# Machine-learning estimates for real and hypothetical materials (not calculations)

BaSnSb₂ (space group #11) / ML-r2SCAN+rVV10 / energy of formation -0.64 eV/atom
magnesium gallium selenide (MgGa₂Se₄) (space group #10) / ML-r2SCAN+rVV10 / energy of formation -0.90 eV/atom
Ca₃PO₅ (space group #12) / ML-r²SCAN / energy of formation -3.05 eV/atom
Ti₁₂Ga₂Fe₅Co₅ (space group #186) / ML-r²SCAN / energy of formation -0.28 eV/atom